Task: estimate the ML-DFT-PBEsol result for the (11-1) surface of Rh2WO7 [Pc, monoclinic].
Answer: WF 6.61 eV

Q: What does ML-DFT-r2SCAN give for the (101) surface of BaIr2P2 [I4/mmm, tetragonal]?
A: The WF is 3.96 eV.